Surrogate-model predictions

{"formula": "zinc-blende GaP", "case": "Sb_int^-1", "xc": "ML-estimated r2SCAN", "activation energy for migration [eV]": 0.89}
{"formula": "CdTe", "case": "mobile interstitial C with charge +4, zinc-blende", "xc": "surrogate HSE06", "energy barrier for diffusion (excluding formation) [eV]": 1.38}
{"formula": "MgO", "case": "interstitial Fe atom, q = +3, rock-salt", "xc": "estimated r2SCAN", "migration enthalpy [eV]": 0.94}
{"formula": "HfZrO4", "sg": "Pc", "case": "interstitial Mn atoms carrying total charge +3, ordered ferroelectric", "xc": "estimated r2SCAN", "rate-limiting migration barrier [eV]": 2.04}